Estimates, from a fitted model

Columns: ML-estimated band-gap energy [electron volts]; ML-estimated formation energy [eV/atom]; ML-estimated bulk modulus [GPa]
Na₄CrO₆Sb | 2.61 -2.0 92
SrGa2Ti2O8 | 3.96 -2.9 88
Ca₀.₉₅NbPb₀.₀₅NO₂ | 2.12 -2.5 150
Al0.82Ga0.18As0.559Sb0.441 | 1.54 -0.42 66
B3PS7 | 3.14 -0.45 13.9
Cs₀.₂Rb₀.₈Cd₄Ga₅S₁₂ | 2.99 -0.9 37.4
Sr₃S₄ | 2.61 -2.1 49.3
Li₀.₈Ti₁.₉₅Al₀.₀₅Zn₀.₂N₃ | 1.57 -1.5 170